Estimated by a model fitted to DFT

Within estimated HSE06, a B atom occupying a Hf lattice site adjacent to a Mg atom occupying a Hf lattice site in monoclinic HfO2 is found to have a binding energy E_b (> 0 is attractive) for (B_Hf–Mg_Hf)′′′ formed from B_Hf′ + Mg_Hf′′ of 0.04 eV. Within ML-HSE06, a Bi atom occupying a C lattice site adjacent to a Se atom occupying a C lattice site in 4H-SiC is found to have a binding energy E_b (> 0 is attractive) for (Bi_C–Se_C)^{×} formed from Bi_C′ + Se_C^{•} of 0.5 eV.